Formula; Symmetry; System; Method; Remark; Result
Hf4Os5Al; P4/mmm; -; ML-r2SCAN; -; enthalpy of formation -0.70 eV/atom
Ca2MnAlS5; Cmc21; Mg on Al's site; ML-r2SCAN with HSE06 band edges; further charges may be stable; ε(0/-1) − E_v 0.32 eV
Pu15Si12MoP4; No. 8; -; ML-PBEsol; -; enthalpy of formation -0.63 eV/atom
Cd2GeS3; No. 9; antisite Ge on the Cd sublattice, Δμ at the growth limit of lowest defect ΔH_f; ML-r2SCAN with HSE06 band edges; further charges may be stable; formation energy with the Fermi level at midgap 0.85 eV